Estimates, from a fitted model

# ML-estimated enthalpy of formation from the elements [eV/atom]; ML-estimated volume per atom [Å³]
DyKNd6O17Re3 | -3.0, 13.86
Al2Ga3Nb3O15 | -2.8, 11.42
Br2C | 0.12, 27.3
BaCd2 | -0.32, 31.3
B2Ni4O11Sn2 | -1.9, 9.78
P2Pd5 | -0.53, 14.40
BaLu2O4 | -3.6, 15.05
monoclinic H3LiO5S (space group Cc) | -1.5, 10.17
CsErF4 | -4.0, 18.44
Ce0.92La0.08O1.97 | -3.8, 13.49
OSb | -1.2, 18.10
LiZn2 | -0.19, 14.98
F4PrRb | -4.0, 16.63
Br6LuNaRb2 | -2.1, 34.3
Cl12I3K4LuRe2 | -1.5, 30.7
CaPb | -0.61, 30.0
cubic Cu0.92Co2.07Se0.8S3.2 (space group Fd-3m) | -0.49, 15.46
orthorhombic CMgMn2 (space group Cmcm) | -0.11, 11.95
BaCeN2 | -1.4, 18.57
Cd5Cs12F22 | -2.8, 21.8
cubic HTi (space group Pm-3m) | -0.39, 9.82
Br2O5 | 0.03, 15.94
AsCs9K6Mo6O28 | -2.2, 20.3
Br3Sc | -2.0, 30.5
NiYb | -0.34, 18.94
tetragonal Ge2La3 (space group P4/mbm) | -0.8, 29.6
CsF4Ta | -3.1, 18.07
CaCe2CsF11K2 | -3.9, 17.47
Sr3N2 | -0.70, 22.8
I6MnRb2 | -1.1, 40.5
Er2O4S | -3.1, 13.91
As2Cu | -0.07, 18.39